Bi2Pd9Sc (space group P4/mmm)
functional: ML-DFT (r2SCAN)
ε_2 at 5 eV excluding the intraband (Drude) term: 7.2

CaCu9Sr2 (space group I41/amd)
functional: ML-DFT (r2SCAN)
ε_2 at 5 eV excluding the intraband (Drude) term: 3.8

GdSc4Cu5 (space group P4/mmm)
functional: ML-DFT (r2SCAN)
ε_2 at 5 eV excluding the intraband (Drude) term: 8.1

NbSi4Zn4 (space group C2/c)
functional: ML-DFT (r2SCAN)
ε_2 at 5 eV excluding the intraband (Drude) term: 10

Au6PdSe (space group P4/mmm)
functional: ML-DFT (r2SCAN)
ε_2 at 5 eV excluding the intraband (Drude) term: 5.8

AsLa7Mg2Sr2 (space group P4/mmm)
functional: ML-DFT (r2SCAN)
ε_2 at 5 eV excluding the intraband (Drude) term: 3.8

Cu2Sc3Si3 (space group Cmcm)
functional: ML-DFT (r2SCAN)
ε_2 at 5 eV excluding the intraband (Drude) term: 10

AuBiGeSSb (space group P21/m)
functional: ML-r2SCAN+rVV10
ε_2 at 5 eV excluding the intraband (Drude) term: 6.8

AlAuCa16Rh3Zn3 (space group P21/m)
functional: ML-DFT (r2SCAN)
ε_2 at 5 eV excluding the intraband (Drude) term: 3.1

Ca4Cd8O3Rh6 (space group I4/mmm)
functional: ML-DFT (r2SCAN)
ε_2 at 5 eV excluding the intraband (Drude) term: 4.8

C2NiTa (space group P4/nmm)
functional: ML-DFT (r2SCAN)
ε_2 at 5 eV excluding the intraband (Drude) term: 10

ordered CrW0.2Mo0.8 (space group P4/mmm)
functional: ML-DFT (r2SCAN)
ε_2 at 5 eV excluding the intraband (Drude) term: 17